- Rh2ZrSi(011) in Pnma, no. 62: ML-r²SCAN γ_surf 2.12 J/m2
- KCuCr2S4(0001) in R3m, no. 160: ML-r²SCAN+rVV10 γ_surf 0.69 J/m2